Output of a DFT surrogate for real and hypothetical materials.

ML-r²SCAN+rVV10 with HSE06 band edges run on Ia-3 Y2O3(110) on R-3m CdCN2(11-20) finished: valence-band edge of the film above that of the substrate = -1.34 eV
ML-r²SCAN+rVV10 run on P21/c HfO2(10-1) on P63/mmc InSe(0001) (remark: this method failed a lab check) finished: work of separation = 0.38 J/m2
ML-r²SCAN+rVV10 with HSE06 band edges run on R-3m Ge4As2Te7(0001)/Cm ScAl3N4(010) [wurtzite (11-20)] heterojunction finished: valence-band edge of the film above that of the substrate = 1.61 eV
ML-DFT-HSE06 run on Hf3SiS4 (space group #121) finished: estimated band gap = 0.00 eV
ML-DFT-r2SCAN run on crystalline WZr/a-ZrO2 (remark: a learned potential made the glass; this method failed a lab check) finished: WF_eff = 3.65 eV
ML-DFT-r2SCAN run on BaSiAl3 (space group I4mm) finished: bulk modulus B = 59 GPa
ML-DFT-PBEsol run on (110)-oriented VNiAg2 surface (space group #225) finished: electron work function = 4.53 eV
ML-DFT-r2SCAN run on Ti5W2C7 (space group #2) finished: plasma energy ħω_p (r2SCAN) = 3.82 eV
ML-r²SCAN+rVV10 run on a-Ga18.5Ge14Zn2.6Al2.6O62.3 (remark: a learned potential made the glass) finished: mass density = 4.73 g cm⁻³
ML-r²SCAN with HSE06 band edges run on SrClF (space group #129), La_Sr, under the most favorable growth conditions for the defect (remark: further charges may be stable) finished: defect formation energy with EF halfway between the VBM and CBM = -1.82 eV
ML-r²SCAN+rVV10 run on monolayer WSe2 on a WSi2(110) electrode finished: work per unit area to rigidly separate the interface = 0.67 J/m2
ML-DFT-r2SCAN run on Zr6PtIn2 (space group P-62m), Zr and In on each other's sites, charge: 0 finished: formation energy of a pair of neighbouring anti-site defects = 1.35 eV
ML-HSE06 + spin-orbit coupling run on Ge0.53125Si0.46875/Ge0.1875Si0.8125 heterostructure, (001) orientation, at the in-plane lattice constant of Si0.125Ge0.875 (remark: this method failed a lab check) finished: conduction-band edge of the second layer above that of the first layer = -0.32 eV
ML-DFT-r2SCAN run on Fe2Ni2Ir (space group #11), Ir_Ni + Ni_Ir antisite pair, charge: 0 finished: formation energy of a pair of neighbouring anti-site defects = -0.05 eV
ML-HSE06 + spin-orbit coupling run on AlAs0.75Sb0.25/Al0.25Ga0.75As0.75Sb0.25 on GaAs(001) (remark: this method failed a lab check) finished: valence-band edge of the first layer above that of the second layer = -0.35 eV
ML-DFT-r2SCAN run on VMnGaB2 (space group #59) finished: bulk modulus B = 174 GPa
ML-DFT-r2SCAN run on AuMo on amorphous Al2O3 (remark: a learned potential made the glass; this method failed a lab check) finished: WF_eff = 4.51 eV
ML-DFT-r2SCAN run on Be2AgSnPS5 (space group P-1) finished: electronic part of the relative permittivity at the r²SCAN level = 7.24
ML-r²SCAN+rVV10 with HSE06 band edges run on Fd-3m Si(100)/Pmc2_1 AlInN2(010) [wurtzite (10-10)] heterojunction finished: valence-band edge of the film above that of the substrate = 1.68 eV
ML-r²SCAN+rVV10 with HSE06 band edges run on film of Pnma Ni2Ge(001) on I4_1/amd YPO4(110) (remark: this method failed a lab check) finished: n-type Schottky barrier = 3.20 eV
ML-r²SCAN with HSE06's shift run on amorphous Ga21Sn8Te71 (remark: a learned potential made the glass; this method failed a lab check) finished: estimated optical gap E_opt from Tauc extrapolation = 0.55 eV
ML-r²SCAN+rVV10 run on (010)-oriented Ba5Bi3F surface (space group #62) finished: E_surf = 0.59 J/m2
ML-r²SCAN+rVV10 run on a-Si26.2Ca10.7O63.1 (remark: a learned potential made the glass) finished: mass density = 2.56 g cm⁻³
ML-DFT-HSE06 run on a-GaGeTeSe (atomic ratio Ga:Ge:Te:Se = 22:7:51:20) (remark: a learned potential made the glass) finished: estimated band gap excluding tail states = 1.48 eV